Formula  Symmetry  System  Functional  E_form [eV]
Sc8Ni2Bi3N3  P4mm, no. 99  neutral scandium vacancy, Sc-rich  ML-r2SCAN  1.9
HoRh2P2  P4/nmm, no. 129  neutral rhodium vacancy, Rh-rich  ML-r2SCAN  1.2
MnCoAsF  P1, no. 1  neutral arsenic vacancy, As-rich  ML-r²SCAN+rVV10  2.2
KSb2O6  Fd-3m, no. 227  neutral potassium vacancy, K-rich  ML-r2SCAN  5.3
K2CdAs2O7  P-421m, no. 113  neutral oxygen vacancy, O-rich  ML-r²SCAN+U  2.1
kesterite-type Cu2HgSnSe4  -  neutral selenium vacancy, Se-rich  ML-r²SCAN+rVV10  1.6
Ni2PtIn  P4/mmm, no. 123  neutral nickel vacancy, Ni-rich  ML-r2SCAN  0.9
NaB3Se5  Pna21, no. 33  neutral sodium vacancy, Na-rich  ML-r2SCAN  2.9
Ca2Pd4Ge3  Cmce, no. 64  neutral calcium vacancy, Ca-rich  ML-r2SCAN  2.8
Ca3PbSeS3  R3m, no. 160  neutral sulfur vacancy, S-rich  ML-r2SCAN  4.3
TlAl15O24  R3, no. 146  neutral oxygen vacancy, O-rich  ML-r2SCAN  3.4
BiAsSe3  Pnma, no. 62  neutral selenium vacancy, Se-rich  ML-r²SCAN+D4  1.3
PbPr2PdO7  Imma, no. 74  neutral oxygen vacancy, O-rich  ML-r2SCAN  1.9
TaNbN2  Pmmn, no. 59  neutral nitrogen vacancy, N-rich  ML-r2SCAN  3.5
Zr20RuC7N4  C2/m, no. 12  neutral zirconium vacancy, Zr-rich  ML-r2SCAN  3.6
Na2Ca6Be8Si15H3O42(BO3)  P1, no. 1  neutral silicon vacancy, Si-rich  ML-r²SCAN+U  6.9
FePd3As2  Ibam  neutral Pd vacancy, Pd-rich  ML-r2SCAN  0.7
MgHgZn2S4  I-42m  neutral S vacancy, S-rich  ML-r²SCAN+rVV10  2.5
V2CZr  P63/mmc, no. 194  neutral carbon vacancy, C-rich  ML-r2SCAN  3.2
Ba2Ag6In  Cmcm, no. 63  neutral barium vacancy, Ba-rich  ML-r2SCAN  2.5
ScNiRuSn  F-43m  neutral Ru vacancy, Ru-rich  ML-r2SCAN  0.0
silver gallium selenide (AgGaSe2)  I-42d, no. 122  neutral silver vacancy, Ag-rich  ML-r2SCAN  0.6
LiY2(CN2)2F3  C2/c, no. 15  neutral carbon vacancy, C-rich  ML-r2SCAN  3.3
Tb6C3Te2  C2/m  neutral Te vacancy, Te-rich  ML-r2SCAN  3.8
CaRhGa6  P4/mmm, no. 123  neutral gallium vacancy, Ga-rich  ML-r2SCAN  1.0
Ba3Ca2Hf2N6  C2/c, no. 15  neutral calcium vacancy, Ca-rich  ML-r2SCAN  5.2
Sr4HfO6  R-3c, no. 167  neutral oxygen vacancy, O-rich  ML-r2SCAN  6.9
Zr3ScGaFeAg  C2/m, no. 12  neutral gallium vacancy, Ga-rich  ML-r2SCAN  2.8
SrIr2Al9  P6/mmm, no. 191  neutral iridium vacancy, Ir-rich  ML-r2SCAN  4.1
Al7BN8  Cm, no. 8  neutral aluminum vacancy, Al-rich  ML-r2SCAN  8.1
CeThO4  P-3m1, no. 164  neutral cerium vacancy, Ce-rich  ML-r2SCAN  14.7
Y3Al5S12  Ia-3d  neutral Al vacancy, Al-rich  ML-r²SCAN+rVV10  6.0